Estimated by a model fitted to DFT

Q: What does ML-r2SCAN+rVV10 give for SrMg(110) on top of CuInSe<sub>2</sub>(110) (remark: this method failed a lab check: work of separation)?
A: The work of separation is 1.65 J/m².

Task: estimate the ML-r2SCAN+rVV10 result for Cu(100) on top of cubic GaN(110) (remark: this method failed a lab check: work of separation).
Answer: work of separation 1.93 J/m²

Task: estimate the ML-r2SCAN+rVV10 result for DyH<sub>2</sub>(110) on top of TiO<sub>2</sub>(101) [I4<sub>1</sub>/amd] (remark: this method failed a lab check: work of separation).
Answer: work of separation 2.03 J/m²

Q: What does ML-r2SCAN+rVV10 give for Fm-3m AcH2(110) on P42/nmc ZrO2(100) (remark: this method failed a lab check: work of separation)?
A: The work of separation is 1.23 J/m².

Task: estimate the ML-r2SCAN+rVV10 result for Os(10-11) on top of PtSe<sub>2</sub>(0001).
Answer: work of separation 2 J/m²

Task: estimate the ML-r2SCAN+rVV10 result for a film of CuZn(110) on Y-terminated YB<sub>2</sub>(11−21) (remark: this method has passed no lab check, and failed one on pairs that react).
Answer: work of separation 2.08 J/m²

Q: What does ML-r2SCAN+rVV10 give for Fm-3m Co(100) on P6/mmm ZrB2(0001)?
A: The work of separation is 5.14 J/m².

Task: estimate the ML-r2SCAN+rVV10 result for TbHg(110) on top of Zn(0001).
Answer: work of separation 1.77 J/m²

Task: estimate the ML-r2SCAN+rVV10 result for P6/mmm SrPd5(11-21) on Pbcn V2C(010).
Answer: work of separation 3.85 J/m²

Task: estimate the ML-r2SCAN+rVV10 result for P6/mmm CoSn(0001) on R-3c Fe2O3(0001) (remark: this method failed a lab check: work of separation).
Answer: work of separation 1.94 J/m²

Task: estimate the ML-r2SCAN+rVV10 result for a film of AgMg(110) on ZnTiO<sub>3</sub>(10−14) (remark: this method failed a lab check: a work of adhesion's change between two substrates).
Answer: work of separation 1.11 J/m²

Task: estimate the ML-r2SCAN+rVV10 result for Pnma GdScO3(001) on Pnma CaH2(011).
Answer: work of separation 1.77 J/m²